C4HN5 [P21/c]; ML-DFT-HSE06; predicted electronic band gap: 4.25 eV
BiGd3O7 [P-1]; ML-DFT-r2SCAN; static k value: 21.5
ErPO4 (erbium orthophosphate) [I41/amd]; ML-DFT-r2SCAN; average lattice thermal conductivity κL at room temperature without isotope scattering (Boltzmann transport equation, r2SCAN): 16.6 W/(m·K)
FeCuAl2 [Fm-3m], (110) surface; ML-DFT-r2SCAN; WF: 4.67 eV